Approximate values from a learned model for possibly hypothetical materials (not simulated directly):

When CuNaRbP2O7 [P21/c] is calculated with ML-r²SCAN, the estimated volume deformation potential of the band gap aV is -0.24 eV.

When Al2Ga4SrBa3O12Te [Cm] is calculated with ML-r²SCAN, the estimated volume deformation potential of the band gap aV is -3.72 eV.

We ran ML-r²SCAN on AgSH [P21/m] and found that its estimated volume deformation potential of the band gap aV is -0.27 eV.

We ran ML-r2SCAN+rVV10 on MgHg2Cd2S5 [I-4m2] and found that its estimated volume deformation potential of the band gap aV is -2.04 eV.

We ran ML-r2SCAN+rVV10 on Ba4OSe3 [Pmm2] and found that its estimated volume deformation potential of the band gap aV is 1.99 eV.

We ran ML-r²SCAN on FeBa3B9O18 [P63/m] and found that its estimated volume deformation potential of the band gap aV is -0.36 eV.

We ran ML-r²SCAN on Y(CN2)Cl [Cmcm] and found that its estimated volume deformation potential of the band gap aV is 0.53 eV.

We ran ML-r2SCAN+rVV10 on TaSbF10 [P-62m] and found that its estimated volume deformation potential of the band gap aV is 0.33 eV.

We ran ML-r²SCAN on Pt2Cu2BaO7 [Pnma] and found that its estimated volume deformation potential of the band gap aV is -1.13 eV.

When Be2Ge16B3H18Se4N15 [P-1] is calculated with ML-r2SCAN+rVV10, the estimated volume deformation potential of the band gap aV is 0.59 eV.

When Sb2TeSe2 [R-3m] is calculated with ML-r2SCAN+rVV10, the estimated volume deformation potential of the band gap aV is 3.93 eV.

When La2ZrS5 [Pnma] is calculated with ML-r²SCAN, the estimated volume deformation potential of the band gap aV is 0.95 eV.

We ran ML-r²SCAN on MgNi2O4 [I41/amd] and found that its estimated volume deformation potential of the band gap aV is 0.38 eV.

We ran ML-r²SCAN on ScYO3 [P63cm] and found that its estimated volume deformation potential of the band gap aV is -1.06 eV.

When Cs3ReO2Se4F4 [P-1] is calculated with ML-r²SCAN, the estimated volume deformation potential of the band gap aV is 0.33 eV.

When Ti10BaO20 [P-1] is calculated with ML-r2SCAN+U, the estimated volume deformation potential of the band gap aV is 1.68 eV.

When BiKTe2O8 [C2/c] is calculated with ML-r²SCAN, the estimated volume deformation potential of the band gap aV is -3.23 eV.

We ran ML-r²SCAN on K2HfF6 [P321] and found that its estimated volume deformation potential of the band gap aV is -3.15 eV.

When RhPd3Ni3Sc3S12 [R-3] is calculated with ML-r²SCAN, the estimated volume deformation potential of the band gap aV is 1.01 eV.

We ran ML-r2SCAN+rVV10 on C6H12N4OS [P-1] and found that its estimated volume deformation potential of the band gap aV is 1.07 eV.

We ran ML-r2SCAN+rVV10 on As2P2Se6 [R3] and found that its estimated volume deformation potential of the band gap aV is 2.73 eV.

When Ge3As2Se3 [C2] is calculated with ML-r2SCAN+rVV10, the estimated volume deformation potential of the band gap aV is 1.21 eV.

When AgGaIn2CdSe5 [P3] is calculated with ML-r2SCAN+rVV10, the estimated volume deformation potential of the band gap aV is -1.63 eV.

When MnAg2GeO4 [I-4] is calculated with ML-r²SCAN, the estimated volume deformation potential of the band gap aV is 0.69 eV.

We ran ML-r²SCAN on Ti7ZrRa8O24 [I4mm] and found that its estimated volume deformation potential of the band gap aV is -0.52 eV.

When AuPTe [Pca21] is calculated with ML-r2SCAN+rVV10, the estimated volume deformation potential of the band gap aV is 4.45 eV.

When Pr2PbSe4 [I-42d] is calculated with ML-r2SCAN+rVV10 (remark: 4f levels left out), the estimated volume deformation potential of the band gap aV is 1.96 eV.

When Mg3CaSiN4 [I41/a] is calculated with ML-r²SCAN, the estimated volume deformation potential of the band gap aV is -5.91 eV.

When Rb2SbOF5 [I4mm] is calculated with ML-r²SCAN, the estimated volume deformation potential of the band gap aV is -1.04 eV.

When Ag2SnF6 [P-31m] is calculated with ML-r2SCAN+U, the estimated volume deformation potential of the band gap aV is 2.63 eV.

We ran ML-r²SCAN on NbTe3O9 [Cc] and found that its estimated volume deformation potential of the band gap aV is 0.10 eV.